Calculated results with some random noise added

Formula; Space group; Case; Method; Remark; Result
MgO; Fm-3m; Li on Mg's site next to N on O's site; approximate HSE06; -; double acceptor level (1-/2-) below Ec 3.52 eV
zircon-type HfSiO4; -; phosphorus-nitrogen pair (PSi–NO); approximate HSE06; -; donor level (1+/0) above Ev 1.92 eV
diamond-cubic Si; -; diffusion of silicon-site selenium via silicon vacancies, q = +1, unpaired electrons: 1; approximate r²SCAN; The lowest form's or the saddle's largest moves, in the smaller cell and then in HSE06, add up to over 0.8 Å, so HSE06's value is less sure; migration barrier for 3D percolation 1.99 eV
4H-SiC; P6_3mc, No. 186; pair made of a vanadium atom occupying a silicon lattice site and a boron atom occupying a carbon lattice site; approximate HSE06; -; acceptor level (0/1-) above Ev 2.29 eV